Approximate values: calculated results with some random noise added.

In this work, the interfacial segregation energy (Si bulk reference) for substitutional Ga on Ge or Si sites at the Si$_{0.75}$Ge$_{0.25}$/Si(001) interface (0.84×10¹⁴ per cm²) (remark: the alloy is an ordered stand-in) at the approximate r²SCAN level is about -0.01 eV.
Here the interfacial segregation energy (Ge bulk reference) for substitutional C on the Ge site at the GaAs/Ge(110) interface (0.73×10¹⁴ per cm²) is given by approximate r²SCAN as about -0.17 eV.
When interstitial H at the Si$_{0.5}$Ge$_{0.5}$/Ge(001) interface (0.78×10¹⁴ per cm²) (remark: the alloy is an ordered stand-in) is treated with approximate r²SCAN, the segregation energy from bulk Si$_{0.5}$Ge$_{0.5}$ is about 0.05 eV.
What does approximate r²SCAN give for the segregation energy from bulk InP of the In$_{0.5}$Al$_{0.5}$As/InP(001) heterojunction with an interfacial Cu interstitial (1.43×10¹⁴ per cm²)? 0.05 eV.
